{"compound": "CaZrO3/KTaO3 on KNbO3(001)", "method": "an ML model of a dielectric-dependent hybrid with spin–orbit coupling", "remark": "this method failed a lab check", "conduction-band offset (KTaO3 minus CaZrO3) [eV]": -2.14}
{"compound": "MgPtV2O8 (magnesium platinum vanadium oxide)", "space_group": "I4/mmm", "method": "ML-r2SCAN+U", "predicted electronic band gap [eV]": 1.75}
{"compound": "LiMgHgBi", "space_group": "F-43m", "system": "Te on Bi's site, in the growth that favours it most", "method": "ML-r2SCAN+rVV10 with HSE06 band edges", "remark": "further charges may be stable", "formation energy (EF = Eg/2) [eV]": 0.98}
{"compound": "CdSe0.5625Te0.4375/CdTe on CdTe(001)", "method": "ML-HSE06 with spin–orbit coupling", "remark": "this method failed a lab check", "valence-band offset (CdSe0.5625Te0.4375 minus CdTe) [eV]": -0.17}
{"compound": "silver", "system": "Ga in dilute solid solution", "method": "ML-r2SCAN", "impurity solution energy relative to its pure element [eV]": -0.03}
{"compound": "RbPb", "space_group": "I41/acd", "method": "ML-r2SCAN", "me* [m0]": 0.41}
{"compound": "Rb3Zn4InF12 (rubidium zinc indium fluoride)", "space_group": "P1", "system": "(10-1) surface", "method": "ML-r2SCAN+rVV10", "surface energy [J/m²]": 0.52}
{"compound": "La3YGe2C", "space_group": "Immm", "system": "(010) surface", "method": "an ML model of the study of adsorption in HSE06 (starting from r2SCAN's structures)", "adsorption energy E_ads of H at the HSE06 level [eV]": -0.59}
{"compound": "GaP0.5As0.5/GaAs heterojunction grown on GaP(001)", "method": "ML-HSE06 with spin–orbit coupling", "remark": "this method failed a lab check", "valence-band offset (GaAs0.5P0.5 minus GaAs) [eV]": -0.33}
{"compound": "Ge2SeSi (0001)", "space_group": "R-3m", "method": "ML-r2SCAN", "E_vac − EF [eV]": 4.83}
{"compound": "B9BeVY3Zr (103)", "space_group": "Pm", "method": "ML-PBEsol", "E_vac − EF [eV]": 3.62}
{"compound": "C8Co57Mg35 metallic glass", "method": "ML-r2SCAN", "remark": "a learned potential made the glass; the modulus is about 15% above a fully relaxed glass's", "modulus of elasticity [GPa]": 93}